Throughout this document, values are a machine-learned model's estimates of what the named functional would produce, not calculations or measurements. Some random noise has been added.

In the case of substitutional Sr on the Al site as a nearest neighbour of a single S interstitial in θ-Al2O3 (remark: all defects neutral), the binding energy from ML-predicted HSE06 is about 1.79 eV.
ML-predicted HSE06 predicts the neutral complex binding energy for Ba occupying one Be site and interstitial Fe on neighbouring sites in wurtzite BeO to be about 0.51 eV.
The table lists the ML-predicted HSE06 binding energy (neutral pair relative to its separate neutral parts, positive if bound) for one S atom in place of a host N atom directly beside a single Ba atom replacing B in cubic BN as 2.3 eV.
With the ML-predicted HSE06 functional, the binding energy (cost of moving the two defects far apart, all species neutral) for the Ti interstitial adjacent to the O_i defect in InGaAs2 (P-4m2) works out to about 1.6 eV.
With the ML-predicted HSE06 functional, the defect-pair binding energy (all species neutral, positive for attraction) for the nearest-neighbour pair of the Mn-on-Sn substitution and the Sn vacancy in SnO2 works out to about 2.59 eV.
At the ML-predicted HSE06 level, the pairwise binding energy for C containing Cu substituting for C and the Zn_i defect as nearest neighbours (remark: all defects neutral) is 5.3 eV.
Here the neutral-state binding energy for a defect pair in bulk 2H-MoS2 with the Hf_i defect next to the Co-on-Mo substitution is given by ML-predicted HSE06 as about 3.8 eV.
Note that the ML-predicted HSE06 neutral-state binding energy for the 1NN complex of the W-on-Cu substitution with a single Al interstitial in Cu2O (Pn-3m) is 2.32 eV.
At the ML-predicted HSE06 level, the pair binding energy (energy of the isolated neutral defects minus that of the neutral pair) for a single Pt adatom directly beside Sb occupying one Se site in monolayer WSe2 is about 1.6 eV.
We report the ML-predicted HSE06 defect-pair binding energy (all species neutral, positive for attraction) for an extra Sc atom between lattice sites and the C interstitial on neighbouring sites in Si3N4 (P63/m) as 3.32 eV.
Checked the ML-predicted HSE06 binding energy (energy released when two neutral defects form a neutral pair) for one W atom in an interstitial position adjacent to an extra Mo atom between lattice sites in litharge-type SnO and got 0.3 eV.
